A fitted model's guesses for real and hypothetical materials (not first-principles results):

| Formula | Method | Remark | Work of adhesion (lesser of the work of separation and twice the metal surface energy) [J/m2] |
|---|---|---|---|
| Sc (0001)/YF3 (010) (β-YF3 type) stack | ML-r²SCAN+rVV10 | this method failed a lab check | 0.9 |
| Re (0001)/HfSi (111) (FeB type) stack | ML-r²SCAN+rVV10 | this method failed a lab check | 4.3 |
| V (110)/YOF (0001) (rhombohedral oxyfluoride type) stack | ML-r²SCAN+rVV10 | this method failed a lab check | 0.7 |
| Ag (111)/C-ended Ti3AlC (001) (antiperovskite type) stack | ML-r²SCAN+rVV10 | this method failed a lab check | 2.0 |
| Ag (001)/Pd2Si (11−21) (Fe2P type) stack | ML-r²SCAN+rVV10 | this method failed a lab check | 2.3 |
| Pb(001) on B-ended Ta2B(001) (CuAl2 structure) | ML-r²SCAN+rVV10 | this method failed a lab check | 0.9 |
| CuZn(110) on In2O3(01−12) (corundum structure) | ML-r²SCAN+rVV10 | this method failed a lab check | 1.6 |
| Li (110)/CaF2 (111) (fluorite type) stack | ML-r²SCAN+rVV10 | this method failed a lab check | 0.45 |
| In (101)/YAlO3 (001) (orthorhombic perovskite type) stack | ML-r²SCAN+rVV10 | this method failed a lab check | 0.8 |
| Ag (001)/Ta2C (01−12) (anti-CdI2 type) stack | ML-r²SCAN+rVV10 | this method failed a lab check | 2.6 |
| CuZn(110) on TiSi2(111) (C54 structure) | ML-r²SCAN+rVV10 | this method failed a lab check | 2.2 |
| Pb (111)/Zr-ended CaZrO3 (010) (orthorhombic perovskite type) stack | ML-r²SCAN+rVV10 | this method failed a lab check | 0.6 |